Within ML-r2SCAN, YRhAl3 (Pnma) is found to have a lowest of the three principal unscreened plasma energies of 2.19 eV.
Within ML-r2SCAN+rVV10, Zn3GaSb3 (R-3) is found to have a lowest of the three principal unscreened plasma energies of 3.03 eV.
Within ML-r2SCAN, Ba7Ca3 (Amm2) is found to have a lowest of the three principal unscreened plasma energies of 1.16 eV.
La4Ni2GaAg4 (C2/m) was studied in ML-r2SCAN, where its lowest of the three principal unscreened plasma energies equals 2.46 eV.
Fe3Co3IrGa (P4mm) was studied in ML-r2SCAN, where its lowest of the three principal unscreened plasma energies equals 4.41 eV.
Within ML-r2SCAN, Zn6Ga12Co3Au (R-3m) is found to have a lowest of the three principal unscreened plasma energies of 3.04 eV.
LaMn2Al3Ir6 (P-62m) was studied in ML-r2SCAN, where its lowest of the three principal unscreened plasma energies equals 2.80 eV.
Y3Mn2O6 (I4/mmm) was studied in ML-r2SCAN+U, where its lowest of the three principal unscreened plasma energies equals 0.10 eV.
Within ML-r2SCAN, CaPdPbB2 (I-4m2) is found to have a lowest of the three principal unscreened plasma energies of 3.39 eV.
Within ML-r2SCAN, Y2ScRh5P2 (P4/mbm) is found to have a lowest of the three principal unscreened plasma energies of 1.91 eV.
Sr2NiPdSi4 (Cmmm) was studied in ML-r2SCAN, where its lowest of the three principal unscreened plasma energies equals 3.05 eV.
Within ML-r2SCAN, Sr3PtZn3 (C2/m) is found to have a lowest of the three principal unscreened plasma energies of 2.22 eV.
AuNb2Se4 (P3m1) was studied in ML-r2SCAN+rVV10, where its lowest of the three principal unscreened plasma energies equals 0.88 eV.
Ti6SnSb2 (P-62m) was studied in ML-r2SCAN, where its lowest of the three principal unscreened plasma energies equals 1.36 eV.
Within ML-r2SCAN, Rh4AlSi2 (R-3m) is found to have a lowest of the three principal unscreened plasma energies of 5.14 eV.
V2RhPt (Cmmm) was studied in ML-r2SCAN, where its lowest of the three principal unscreened plasma energies equals 4.66 eV.